Estimates, from a fitted model

Columns: ML-estimated melting temperature [kelvins]; ML-estimated Debye temperature θ_D [K]; ML-estimated Young modulus [GPa]
ZnCl2O8 [P21/c, monoclinic]: 475 315 41
KSnF5 [C2/c, monoclinic]: 894 264 40
NbO2I0.95Br0.05: 1313 251 71
Sn2H6O: 319 195 16
In2K3: 722 148 14
Pr26Ir8Ge9: 1331 184 67
RbCu2Cl3: 534 163 22
CuPtGe: 1051 247 120
AlS: 1374 323 53
HoB6: 2683 614 200
I2O7: 465 275 58
TlAs3O9: 1026 324 80
InLi3: 748 262 32
Dy0.9Gd0.1Sc0.95Sb: 2060 262 110
La2Ga17 [R-3m, rhombohedral]: 843 292 90
CoBr3: 503 147 23
CeTi12: 1594 331 100
Na3As2: 957 260 35
Na8HfO6: 1469 460 90
Ti2Fe3Cl3F11: 882 302 49
HO2: 247 285 20
K3In13: 645 164 31
TiAg2: 1330 277 110
BiTeF: 885 151 34